Estimates, from a fitted model

compound | ML-estimated bandgap [electronvolts]
CsCaP₂.₇As₀.₃O₉: 6.67
Zn₃Al₂Si₆O₁₈: 7.42
Pb₀.₉₄Sn₀.₂Se₀.₈Te₀.₀₆: 0.24
RbMnAs₀.₈P₀.₂: 0.99
Ga(CuTe)₃: 0.84
Ga₄Bi₃Se₁₀ (gallium bismuth selenide): 1.26
Na2In2SeO3: 2.77
In0.29Ga0.71As (space group F-43m): 1.03
Na₂Ga₂SiSe₆: 2.90
BTe₅I₅NOF₃: 1.55
Rb2TiCu2Se4: 1.80
Cs₃Sb₂Br₈.₁₇I₀.₈₃: 2.38
AlPSSe3 (space group P1): 2.57
HfZr2.7Ti0.3S8: 1.43
BiCaP2Se6: 1.43
Ba₃As₃ClO₁₀: 4.87